Machine-learning estimates, not calculations

Fm-3m DyH2(110) on Cmcm VB(010) by ML-estimated r2SCAN+rVV10 -> ideal work of separation 2.73 J/m2
Fm-3m HoS(100) on Pnnm CuSe2(001) by ML-estimated r2SCAN+rVV10 -> ideal work of separation 1.37 J/m2
Mg (0001) (P6_3/mmc)/NdPt2 (100) (Fd-3m) stack by ML-estimated r2SCAN+rVV10 -> ideal work of separation 2.44 J/m2
SrCN2 (01-12) (R-3m)/ZnSnP2 (110) (I-42d) stack by ML-estimated r2SCAN+rVV10 -> ideal work of separation 0.93 J/m2
Pm-3m ScRh3(111) on R-3m MgB9N(0001) by ML-estimated r2SCAN+rVV10 (remark: this method failed a lab check: work of separation) -> ideal work of separation 5.19 J/m2
Hf (0001) (P6_3/mmc)/ZnTe (111)B (F-43m) stack by ML-estimated r2SCAN+rVV10 (remark: this method failed a lab check: work of separation) -> ideal work of separation 2.08 J/m2
BaNb4O6 (001) (P4/mmm)/Hf5Te4 (110) (I4/m) stack by ML-estimated r2SCAN+rVV10 -> ideal work of separation 1.09 J/m2
Ag2SeO4 (001) (Fddd)/SrAu2O4 (100) (I4_1/a) stack by ML-estimated r2SCAN+rVV10 -> ideal work of separation 1.58 J/m2